Machine-learned estimates follow: all values approximate what the named method would give, and none is a calculation or measurement. Some random noise has been added.

The pairing energy (> 0 is attractive) for neutral pair from neutral constituents obtained with ML-HSE06 hybrid DFT for the complex formed by a substitutional germanium atom and an interstitial iron atom (Ge_{Si}–Fe_{i}) in diamond cubic silicon (Fd-3m) is 0.2 eV.
For a system consisting of diamond cubic Si containing the B interstitial attached to the As4V complex (remark: all defects neutral), the ML-HSE06 hybrid DFT stepwise interstitial binding energy is 3.8 eV.
For the work of separation (relaxed separated slabs minus the joined interface, per unit area, with the impurity on its preferred side) of the interface between Rh(111) and Hf-terminated orthorhombic perovskite-structured SrHfO<sub>3</sub>(101) containing P at an areal density of 3.8 nm^-2 (remark: this method failed a lab check: a work of adhesion's change between two substrates), ML-r²SCAN+rVV10 yields 0.8 J/m^2.
[ML-HSE06 hybrid DFT] The pair binding energy (neutral defects, isolated defects minus complex) for a nearest-neighbor Fe_La–Taᵢ pair in rhombohedral perovskite lanthanum aluminate is about 7.9 eV.
